Source of all values: a machine-learned model estimating the named method's output, not calculations or measurements. Some random noise has been added.

The ML-DFT-HSE06 data give the vacancy-dopant cluster binding energy (amount by which the neutral cluster lies below all its isolated neutral parts) for a dopant-vacancy complex of composition PNV in diamond-cubic germanium as 3.1 eV.
The predicted binding energy (positive if they attract) (between neutral defects) for substitutional Br next to an interstitial Ru atom in α-germanium, using ML-DFT-HSE06, is 1.9 eV.
ML-DFT-HSE06 puts the binding energy of the added interstitial for the complex formed when the N_i defect joins a cluster of two Se substituted next to a vacancy in diamond cubic Si (Fd-3m) (remark: all defects neutral) at 2.9 eV.
For Ag on Si's site next to interstitial W in diamond cubic Si (Fd-3m), the pair binding energy (isolated defects minus complex) for neutral defects expected from ML-DFT-HSE06 is about 2.0 eV.
Result for the complex formed by a Sc interstitial and substitutional H in Si-I, ML-DFT-HSE06 level, binding energy (positive = bound) for neutral defects: about 3.0 eV.
The ML-DFT-HSE06 data give the binding energy (positive if they attract) (between neutral defects) for substitutional Be paired with substitutional Ag (BeGe–AgGe) in Ge as 0.8 eV.
The entry for Al in an interstitial position paired with a substitutional B dopant in diamond cubic Si records the ML-DFT-HSE06 association energy for neutral pair from neutral constituents (positive = bound) as 1.29 eV.
